Estimates for ideal, clean interfaces

With ML-r2SCAN+rVV10, we obtain for I-4 Zr3Te(100) on Fm-3m HoS(100) a work of separation of 1.7 J/m². With ML-r2SCAN+rVV10, we obtain for I4/mmm NbGa3(001) on P63/mmc MnAs(10-10) a work of separation of 2 J/m². With ML-r2SCAN+rVV10, we obtain for rhombohedral CaCN2(01-12) covered by tetragonal CuAlS2(110) a work of separation of 1.2 J/m². Calculations on cubic BAs(110) covered by rhombohedral As(0001) with ML-r2SCAN+rVV10 (remark: this method failed a lab check: work of separation) yield a work of separation of 0.4 J/m².